Estimates, from a fitted model

ML-estimated work function [eV]
Sb2W 4.71
IrAg2 4.69
Mo0.15Kr0.85 3.67
Pb0.25Al0.75 4.16
Cs2GeI6 5.04
orthorhombic Fe0.7Cr0.3As2 (Pnnm, orthorhombic) 4.86
NaB6 3.63
La7Ru3 2.69
Ca0.6Ba0.4B6 3.01
OSe2 5.26
B2Co 5.13
P2O4 5.25
Zn(BiSe2)2 5.20
SiNb2Se4 4.58
orthorhombic NdAlS3 (Pnma, orthorhombic) 5.06
BiSe6IF6 5.49